GaN channel with an a-Al0.7La0.3O1.29N0.14 dielectric by ML-r2SCAN with hybrid band edges (remark: a learned potential made the glass; this method failed a lab check) -> electron barrier 2.1 eV
Lu4Sr3O9 in No. 163 by ML-hybrid DFT (HSE06) -> estimated band gap 4.8 eV
Pt(111) on B-terminated HfB2(0001) by ML-r2SCAN+rVV10 (remark: this method failed a lab check) -> work of separation 4.6 J/m²
Si3Ge channel with an a-Si0.8La0.2O1.38N0.35 dielectric by ML-r2SCAN with hybrid band edges (remark: a learned potential made the glass; this method failed a lab check) -> electron barrier 2.6 eV
NaBr(100) (Fm-3m)/GdTaO4(001) (P2/c) interface by ML-r2SCAN+rVV10 (remark: this method failed a lab check) -> work of separation 0.6 J/m²
Al0.5625Ga0.4375As/MgS on InP(001) by ML-HSE06+SOC (remark: this method failed a lab check) -> hole barrier from the first layer into the second 2.3 eV
Ir4VMg3 in No. 123 by ML-DFT (r2SCAN) -> plasma frequency 4.7 eV
Si(111) (Fd-3m)/Ti5Te4(110) (I4/m) interface by ML-r2SCAN+rVV10 (remark: this method failed a lab check) -> work of separation 1.4 J/m²
YCuSi in I41md by ML-hybrid DFT (HSE06) -> estimated band gap 0.0 eV
(01-12)-oriented Bi2RbO2N surface in No. 164 by ML-r2SCAN+rVV10 -> ionization potential 3.7 eV
In0.6875Al0.3125As0.8125P0.1875/Al0.25In0.75As0.0625P0.9375 on InAs(001) by ML-HSE06+SOC (remark: this method failed a lab check) -> hole barrier from the first layer into the second 0.2 eV
Zn3La3O in No. 227 by ML-DFT (r2SCAN) -> plasma frequency 1.9 eV
bilayer CaI2 by ML-r2SCAN+rVV10 (remark: this method failed a lab check) -> work of separation 0.16 J/m²
Sc5Si3 on AlN(10-10) by ML-r2SCAN with HSE06 band edges (remark: this method failed a lab check) -> electron barrier 2.3 eV
film of Pd3W on a-ZrO2 by ML-DFT (r2SCAN) (remark: a learned potential made the glass) -> unrelaxed work of separation 1.3 J/m²
(01-18)-oriented In3Ti7Hf21C28N surface in No. 166 by ML-DFT (r2SCAN) -> adsorption energy of F by r2SCAN -1.6 eV